Machine-learned estimates follow: all values approximate what the named method would give, and none is a calculation or measurement. Some random noise has been added.

Our estimated HSE06 estimate of the pair binding energy (neutral charge states, negative if unbound) for the Ag interstitial with a single W atom replacing Ge as its nearest neighbour in SiGe (F-43m) is 1.31 eV.
Going by estimated HSE06, the total binding energy (fully separated minus clustered, neutral charge states throughout) for a monovacancy with three Mg and one Sb substituted in its first shell in silicon should be 6.5 eV.
Within estimated HSE06, the full dissociation energy (cost of separating the cluster into a vacancy and individual dopants, all neutral) for the dopant-decorated vacancy SSn2V in Ge comes to 3.3 eV.
For the neutral-interstitial binding energy for the defect in Ge (Fd-3m) made by adding the S interstitial to a vacancy whose nearest neighbours include one C, the estimated HSE06 value is about 4.0 eV.
